Estimates for ideal, clean interfaces

At the ML-r2SCAN+rVV10 level, hexagonal ScB₂(0001) on top of hexagonal BeO(0001)A (remark: this method failed a lab check: work of separation) shows a work of interfacial separation of 3.05 J m-2.
According to ML-r2SCAN+rVV10, P-6m2 TaN(10-10) on P63/mmc BaNiO3(10-10) (remark: this method failed a lab check: work of separation) has a work of interfacial separation of 0.47 J m-2.
According to ML-r2SCAN+rVV10, hexagonal SrPd₅(101̄0) on top of orthorhombic Pt₂Ge₃(201) has a work of interfacial separation of 3.31 J m-2.
At the ML-r2SCAN+rVV10 level, R-3m CuAlO2(11-20) on R-3c GaF3(10-14) shows a work of interfacial separation of 1.35 J m-2.